Surrogate-model predictions

At the estimated HSE06 level, the nearest-neighbour configuration of an extra C atom between lattice sites and a single Ga atom replacing Al in alpha-Al2O3 (remark: shallow levels aren't counted) shows a location of ε(-2/-3) above the valence band edge of 7.72 eV.